* Ba2Ta2O7 [C2/m], Ta on Ba's site, in the growth that favours it most: ML-r²SCAN with HSE06 band edges (remark: further charges may be stable) formation energy for EF in the middle of the band gap 0.3 eV
* La2SiO4Te [Pbcm], tellurium self-interstitial (Te(i)), defect formation energy minimized over growth conditions: ML-r²SCAN with HSE06 band edges (remark: further charges may be stable) formation energy for EF in the middle of the band gap 3.8 eV
* ZnInAsSe [R3m], magnesium at an interstitial site (Mg(i)): an ML model of the study of a defect (r²SCAN+rVV10, against HSE06's band edges) (remark: further charges may be stable) defect formation energy at mid-gap under the most favorable growth conditions 1.3 eV
* SrCa2O3 [P-3m1], vacancy on the strontium sublattice (VSr), defect formation energy minimized over growth conditions: ML-r²SCAN with HSE06 band edges (remark: further charges may be stable) formation energy for EF in the middle of the band gap 0.2 eV
* PbSnGe2Se4 [Pm], interstitial Li: an ML model of the study of a defect (r²SCAN+rVV10, against HSE06's band edges) (remark: further charges may be stable) defect formation energy at mid-gap under the most favorable growth conditions 0.8 eV
* HfMo2O8 [C2/m], nickel at the hafnium position (NiHf), defect formation energy minimized over growth conditions: ML-r²SCAN+rVV10 with HSE06 band edges (remark: further charges may be stable) formation energy for EF in the middle of the band gap 2.1 eV
* BaInO3 [R-3], vacancy on the indium sublattice (VIn), defect formation energy minimized over growth conditions: ML-r²SCAN with HSE06 band edges (remark: further charges may be stable) formation energy for EF in the middle of the band gap 2.6 eV
* ScSCl [Pmmn], Mg on Sc's site: an ML model of the study of a defect (r²SCAN+rVV10, against HSE06's band edges) (remark: further charges may be stable) defect formation energy at mid-gap under the most favorable growth conditions 0.5 eV
* MgCdZn2Se4 [I-42m], cadmium on the zinc site (CdZn), defect formation energy minimized over growth conditions: ML-r²SCAN+rVV10 with HSE06 band edges (remark: further charges may be stable) formation energy for EF in the middle of the band gap 0.0 eV
* Mg3WO6 [R-3], bromine at the oxygen position (BrO), defect formation energy minimized over growth conditions: ML-r²SCAN with HSE06 band edges (remark: further charges may be stable) formation energy for EF in the middle of the band gap 0.9 eV
* Pb3O4 [P42/mbc], interstitial Ag: an ML model of the study of a defect (r²SCAN, against HSE06's band edges) (remark: further charges may be stable) defect formation energy at mid-gap under the most favorable growth conditions 1.0 eV
* Be3B2O3N2 [R3m], aluminum at the beryllium position (AlBe): an ML model of the study of a defect (r²SCAN, against HSE06's band edges) (remark: further charges may be stable) defect formation energy at mid-gap under the most favorable growth conditions 1.5 eV
* MgZnSi2As4 [I-4], copper at an interstitial site (Cu(i)), defect formation energy minimized over growth conditions: ML-r²SCAN with HSE06 band edges (remark: further charges may be stable) formation energy for EF in the middle of the band gap 1.3 eV
* Ca3AlP3 [Pnma], magnesium at the aluminum position (MgAl), defect formation energy minimized over growth conditions: ML-r²SCAN with HSE06 band edges (remark: further charges may be stable) formation energy for EF in the middle of the band gap 0.2 eV
* ordered Mg0.5Cd0.5Te [P3m1], aluminum at the magnesium position (AlMg), defect formation energy minimized over growth conditions: ML-r²SCAN+rVV10 with HSE06 band edges (remark: further charges may be stable) formation energy for EF in the middle of the band gap 0.0 eV
* NaAgSnS3 [Cc], arsenic at the tin position (AsSn), defect formation energy minimized over growth conditions: ML-r²SCAN with HSE06 band edges (remark: further charges may be stable) formation energy for EF in the middle of the band gap 0.7 eV
* BaV2TeO8 [P2_1/c], vanadium on the tellurium site, defect formation energy minimized over growth conditions: ML-r²SCAN with HSE06 band edges (remark: further charges may be stable) formation energy for EF in the middle of the band gap 1.1 eV
* SrCaGa4O8 [P2_1], gallium on the strontium site (GaSr), defect formation energy minimized over growth conditions: ML-r²SCAN with HSE06 band edges (remark: further charges may be stable) formation energy for EF in the middle of the band gap 1.8 eV
* orthorhombic inverse perovskite Sr3SiO, barium at the strontium position (BaSr), defect formation energy minimized over growth conditions: ML-r²SCAN+rVV10 with HSE06 band edges (remark: further charges may be stable) formation energy for EF in the middle of the band gap 0.2 eV
* Zn2ZrO4 [P4_322], oxygen self-interstitial (O(i)), defect formation energy minimized over growth conditions: ML-r²SCAN with HSE06 band edges (remark: further charges may be stable) formation energy for EF in the middle of the band gap 2.5 eV
* BaScAgSe3 [C2/c], barium on the scandium site (BaSc), defect formation energy minimized over growth conditions: ML-r²SCAN+rVV10 with HSE06 band edges (remark: further charges may be stable) formation energy for EF in the middle of the band gap 1.3 eV
* Mg2BeO3 [P-3m1], vacancy on the oxygen sublattice (VO): an ML model of the study of a defect (r²SCAN, against HSE06's band edges) (remark: further charges may be stable) defect formation energy at mid-gap under the most favorable growth conditions 1.3 eV
* Sc2S3 [Fddd], magnesium at the scandium position (MgSc): an ML model of the study of a defect (r²SCAN, against HSE06's band edges, with one trapped carrier's self-interaction removed) (remark: further charges may be stable) defect formation energy at mid-gap under the most favorable growth conditions 0.5 eV
* KNa3Pr3NdTe8 [Fd-3m], vacancy on the tellurium sublattice (VTe), defect formation energy minimized over growth conditions: ML-r²SCAN+rVV10 with HSE06 band edges (remark: further charges may be stable) formation energy for EF in the middle of the band gap 0.6 eV
* ordered In0.5Ga0.5P [R3m], sulfur at the gallium position (SGa), defect formation energy minimized over growth conditions: ML-r²SCAN with HSE06 band edges (remark: further charges may be stable) formation energy for EF in the middle of the band gap 2.5 eV
* KTlO2 [R-3m], interstitial H, in the growth that favours it most: ML-r²SCAN with HSE06 band edges (remark: further charges may be stable) formation energy for EF in the middle of the band gap 0.1 eV
* CaTe2O5 [P2_1/c], fluorine at the oxygen position (FO), defect formation energy minimized over growth conditions: ML-r²SCAN with HSE06 band edges (remark: further charges may be stable) formation energy for EF in the middle of the band gap 0.7 eV
* Ti7SiO16 [P1], iron at an interstitial site (Fe(i)): an ML model of the study of a defect (r²SCAN, against HSE06's band edges) (remark: further charges may be stable) defect formation energy at mid-gap under the most favorable growth conditions -1.5 eV
* α-Mg2C3, zinc at an interstitial site (Zn(i)): an ML model of the study of a defect (r²SCAN, against HSE06's band edges) (remark: further charges may be stable) defect formation energy at mid-gap under the most favorable growth conditions 3.1 eV
* As2PtSe6 [P1], vacancy on the selenium sublattice (VSe), defect formation energy minimized over growth conditions: ML-r²SCAN with HSE06 band edges (remark: further charges may be stable) formation energy for EF in the middle of the band gap 0.9 eV
* CuMgVO4 [Cmcm], vacancy on the magnesium sublattice (v(Mg)), defect formation energy minimized over growth conditions: ML-r²SCAN with HSE06 band edges (remark: further charges may be stable) formation energy for EF in the middle of the band gap 0.4 eV
* UTl2Li2S4 [C2/m, monoclinic], antisite S on the U sublattice, in the growth that favours it most: ML-r²SCAN+rVV10 with HSE06 band edges (remark: further charges may be stable) formation energy for EF in the middle of the band gap 2.2 eV